Values estimated by a neural network for possibly hypothetical materials.

We ran ML-r2SCAN on Y2Pd2Al intermetallic (Immm, orthorhombic) and found that its highest plasma frequency is 5.22 eV. When Ag2HgGeS4 (I-42m, tetragonal) is calculated with ML-r2SCAN, the elastic constant (C13) is 53 GPa. When BaK2Au3 intermetallic (P6/mmm, hexagonal) is calculated with ML-r2SCAN, the absorption of a small sphere in water (400 to 700 nm) is 29.6 μm²/μm³. When ordered Hf0.875Zr0.125O2(11-20) surface (P3m1, trigonal) is calculated with ML-r2SCAN, the estimated gap at face is 4.24 eV. When Y4Al5Si6 (P321) is calculated with ML-r2SCAN, the estimated band gap with spin-orbit coupling is 0.00 eV. When Y2Pd5Zn2 intermetallic (P-1, triclinic) is calculated with ML-r2SCAN, the rms Fermi velocity is 5.00 ×10⁵ m/s. When Er (Fm-3m, cubic) is calculated with ML-r2SCAN, the mean phonon frequency is 81 cm-1. When ordered LiIn0.25Ga0.75SnSe4 (P4/mmm, tetragonal) is calculated with ML-HSEsol, the estimated least direct gap is 1.80 eV. When a neutral Ir monovacancy in Ir2NbSe6 (iridium niobium selenide) (C2/m, monoclinic) (Ir-rich) is calculated with ML-r2SCAN+rVV10, the unrelaxed formation energy is 2.86 eV. When SrMgSc2Cu2B8 (P-4m2, tetragonal) is calculated with ML-r2SCAN, the absorption of a small sphere in water (700 to 1350 nm) is 7.66 μm²/μm³. When Ti3Pt2Mg4 intermetallic (C2/m, monoclinic) is calculated with ML-r2SCAN, the interband ε2 (2 eV) is 19.7. We ran ML-r2SCAN on ScYAg2Ga4 intermetallic (Amm2, orthorhombic) and found that its reflectance (633 nm) is 56.8 %. We ran ML-HSE06 + spin-orbit coupling on the Zn0.875Mg0.125S/Zn0.75Mg0.25S heterojunction, strained to Zn0.5625Mg0.4375S (001) and found that its estimated first layer's gap is 3.36 eV. We ran ML-r2SCAN on SrLaScO4 (I4mm) and found that its highest longitudinal phonon frequency at gamma is 707 cm-1. We ran ML-r2SCAN on Pd5IrAu6 intermetallic (Immm, orthorhombic) and found that its resistivity times mean free path along best axis is 10.9 ×10⁻¹⁶ Ω m². We ran ML-r2SCAN+U shifted to the HSE06 gap on Ca3La6In4Fe2O21 (P-1, triclinic) and found that its estimated onset above band gap is 0.255 eV.